These notes report only estimates from a machine-learned model of what the named methods would give, not calculations or measurements. Some random noise has been added.

Here the segregation energy for Al at a site normally held by Ge at the Ge(001) face beneath a layer of Ti (hcp) (remark: an idealized interface) is given by estimated r2SCAN as about -1.17 eV.
The pair stabilization energy (energy saved by combining two neutral defects into a neutral complex) that estimated HSE06 assigns to Ca occupying one Ge site directly beside Sc occupying one Si site in SiGe, ordered as zinc blende (the real alloy is random) is about 2.5 eV.
Our estimated r2SCAN+rVV10 estimate of the relaxed work of separation (impurity left on the energetically preferred surface) for Au(111) deposited over F at 6.4 atoms per nm² on FeB-type TiSi(001) (remark: this method has passed no lab check, and failed one on pairs that react) is about 1.3 J/m².
Estimated binding energy for the first-neighbour pair formed by an extra Ag atom on the monolayer and Sb at a site normally held by Mo in monolayer MoSe2 (remark: all defects neutral) (estimated HSE06): about 1.5 eV.
The predicted binding energy (energy released when two neutral defects form a neutral pair) for C at an interstitial site and Ba on the Si sublattice on neighbouring sites in SiGe, ordered as zinc blende (the real alloy is random), using estimated HSE06, is 1.1 eV.
With estimated HSE06, the defect-pair binding energy for silicon with substitutional Ba sitting right next to Sn on the Si sublattice (remark: all defects neutral) is 0.1 eV.
The short answer is that the estimated r2SCAN impurity-modified work of separation for the Pt(001)-on-matlockite-type BiOCl(001) interface carrying 11.9 atoms of B per square nanometre (remark: not checked against measurements) is 0.05 J/m2.
For a system consisting of an interstitial Al atom sitting between the amorphous CaO film and the Si(001) surface (remark: an idealized interface; a learned potential made the glass), the estimated r2SCAN interface segregation energy is -0.4 eV.
Question: For a single Ca atom replacing Ge and substitutional In on the Ge site side by side in quartz-type GeO2, what is the neutral binding energy (referenced to the two isolated neutral defects, positive if pairing is favoured) in estimated HSE06? Answer: 2.3 eV.
